Machine-learning estimates, not calculations

surrogate r2SCAN+rVV10 run on Pnma LaYO3(110) on P63/mmc K3P(10-10) finished: ideal work of separation = 0.77 J/m^2
surrogate r2SCAN+rVV10 run on hexagonal Ru7B3 (10-10)/rhombohedral RbDyO2 (10-14) junction (remark: this method failed a lab check: work of separation) finished: ideal work of separation = 1.67 J/m^2